Machine-learning estimates, not calculations

ML-estimated r2SCAN+rVV10 predicts that an orthorhombic Ag₂SO₄ (001)/layered hexagonal MgMoN₂ (0001) stack has a W_sep of 1.9 J/m2.

ML-estimated r2SCAN+rVV10 gives Pm-3m PbTiO3(100) on Fm-3m CaS(100) a W_sep of 1.7 J/m2.

ML-estimated r2SCAN+rVV10 predicts that an orthorhombic Zr₃AlN (010)/hexagonal Pt₂Si₃ (0001) stack has a W_sep of 4.3 J/m2.

ML-estimated r2SCAN+rVV10 predicts that a cubic Pd₃Sn (100)/spinel ZnRh₂O₄ (100) stack (remark: this method failed a lab check: work of separation) has a W_sep of 2 J/m2.

ML-estimated r2SCAN+rVV10 predicts that a hexagonal Zr (0001)/trigonal SnSe₂ (0001) stack (remark: this method failed a lab check: work of separation) has a W_sep of 3.4 J/m2.

ML-estimated r2SCAN+rVV10 gives a cubic LiZn (110)/hexagonal NbN (101̄0) stack a W_sep of 2.1 J/m2.

ML-estimated r2SCAN+rVV10 gives a tetragonal Zr₂Si (001)/cubic BAs (100) stack (remark: this method failed a lab check: work of separation) a W_sep of 3.5 J/m2.

ML-estimated r2SCAN+rVV10 predicts that ZrO₂ (001) (baddeleyite structure) with a CuZn (110) overlayer (remark: this method failed a lab check: a work of adhesion's change between two substrates) has a W_sep of 0.9 J/m2.

ML-estimated r2SCAN+rVV10 gives an orthorhombic Na₂S₅ (110)/tetragonal SnO₂ (100) stack a W_sep of 0.6 J/m2.

ML-estimated r2SCAN+rVV10 gives an orthorhombic NiSi (001)/tetragonal TiH₂ (112) stack a W_sep of 2.4 J/m2.

ML-estimated r2SCAN+rVV10 gives a trigonal Ge₂Sb₂Te₅ (0001)/cubic Li₂Se (111) stack a W_sep of 0.3 J/m2.

ML-estimated r2SCAN+rVV10 gives an α-W (100)/half-Heusler ZrCoBi (110) stack (remark: this method failed a lab check: work of separation) a W_sep of 3.7 J/m2.

ML-estimated r2SCAN+rVV10 gives TaN (101̄0) (tungsten carbide structure) with a Ce (001) overlayer (remark: this method has passed no lab check, and failed one on pairs that react) a W_sep of 3 J/m2.

ML-estimated r2SCAN+rVV10 predicts that Pnma SrGd2O4(001) on Fm-3m K2SnCl6(110) has a W_sep of 0.6 J/m2.

ML-estimated r2SCAN+rVV10 gives Pnma Ni2Ge(100) on P63/mmc Ti3AlC2(0001) a W_sep of 4.1 J/m2.

ML-estimated r2SCAN+rVV10 gives a cubic HfRu (100)/monoclinic Ni₃Sn₄ (100) stack a W_sep of 4.1 J/m2.

ML-estimated r2SCAN+rVV10 gives an α-W (111)/α-Ta (100) stack a W_sep of 5.4 J/m2.

ML-estimated r2SCAN+rVV10 gives an ε-Ni₃N (101̄1)/face-centered cubic Pb (110) stack a W_sep of 2.6 J/m2.

ML-estimated r2SCAN+rVV10 gives a tetragonal Sn (100)/face-centered cubic Au (110) stack a W_sep of 1.9 J/m2.

ML-estimated r2SCAN+rVV10 gives a hexagonal NbSe₂ (0001)/tetragonal LaOCl (001) stack (remark: this method failed a lab check: work of separation) a W_sep of 0.2 J/m2.

ML-estimated r2SCAN+rVV10 gives Cmcm CaAg(010) on P-3m1 La2O3(0001) (remark: this method failed a lab check: work of separation) a W_sep of 0.8 J/m2.

ML-estimated r2SCAN+rVV10 predicts that I4/mmm Pt2Si(100) on C2/c Nb2O5(001) (remark: this method failed a lab check: work of separation) has a W_sep of 0.7 J/m2.

ML-estimated r2SCAN+rVV10 predicts that a tetragonal FePt (101)/grossite CaAl₄O₇ (100) stack (remark: this method failed a lab check: work of separation) has a W_sep of 0.8 J/m2.

ML-estimated r2SCAN+rVV10 predicts that a monoclinic Pt₃Si (111̄)/orthorhombic Ca₂SnO₄ (010) stack (remark: this method failed a lab check: work of separation) has a W_sep of 2.1 J/m2.